| compound | space group | system | theory | remark | result |
|---|---|---|---|---|---|
| a-Ge0.1Sb0.11Te0.16Se0.63 | - | - | ML-r2SCAN+rVV10 | a learned potential made the glass | formation energy per atom -0.07 eV/atom |
| film of W5Si3 (100) on LaN (100) | - | - | ML-r2SCAN+rVV10 | this method failed a lab check | work of separation per unit area 2.04 J/m^2 |
| amorphous Si78Al14Sr8 oxynitride with 24% N | - | - | an ML model of a learned potential | - | density ρ 2.71 g cm⁻³ |
| a-Pt0.43Te0.34Se0.23 | - | - | ML-r2SCAN with HSE06's shift | a learned potential made the glass; this method failed a lab check | predicted Tauc gap energy ET 1.68 eV |
| TaRu (101)/tetragonal ZrO2 (100) interface | - | - | ML-r2SCAN+rVV10 with HSE06 band edges | this method failed a lab check | n-type barrier height 1.18 eV |
| Ca3SiO5 | I4/m | - | ML-DFT (r2SCAN) | without LO-TO splitting | highest optical phonon frequency at Γ 962 1/cm |
| Mg15Ni16CrO32 | #139 | - | ML-r2SCAN+U | - | mh 5.2 m0 |
| MoGa2S4 | R3m | (11-20) surface | ML-r2SCAN+rVV10 | - | surface energy per unit area 1.46 J/m^2 |
| ZrZn4Ge2 | #65 | (041) face | ML-DFT (r2SCAN) | - | surface energy per unit area 0.68 J/m^2 |
| a-As0.09Sb0.23Se0.68 | - | - | ML-r2SCAN+rVV10 | a learned potential made the glass | E 17.9 GPa |
| ML WSSe (S side down) supported on Ir (111) | - | - | ML-r2SCAN+rVV10 with HSE06 band edges | this method failed a lab check | n-type barrier height 0.75 eV |
| RbAgSe4 | #19 | substitutional phosphorus on the selenium site | ML-hybrid DFT (HSE06) | further charges may be stable | acceptor ionization energy (0/1−) 1.09 eV |
| In in Ag at 550 K | - | - | ML-DFT (r2SCAN) | - | GB segregation free energy -0.13 eV |
| film of Ti0.8B0.2O1.38N0.35 on SiGe | - | - | ML-r2SCAN with hybrid band edges | a learned potential made the glass; this method failed a lab check | conduction-edge offset (Ti0.8B0.2O1.38N0.35 minus SiGe) 0.41 eV |
| amorphous S69Sn15Ga11Zn5 oxide | - | - | ML-r2SCAN+rVV10 | a learned potential made the glass | density ρ 3.47 g cm⁻³ |
| a-GeTaSrOxNy (Ge:Ta:Sr = 51:33:16, O:N = 70:30) | - | - | an ML model of a learned potential | - | density ρ 5.47 g cm⁻³ |